# Predictions of a model fitted to DFT for real and hypothetical materials (not calculations)

InP/MgS0.9375Se0.0625, coherently strained to (001)-oriented Hg0.0625Cd0.9375S by ML-HSE06 + SOC (remark: this method failed a lab check) => band offset CBM(MgS0.9375Se0.0625) − CBM(InP) 0.9 eV